Crystal	Space group	Method	Hole mass (along c) [m_e]
Ga₈Co₄As₂Pb₂O₂₃	P3₁	ML-r²SCAN	10.8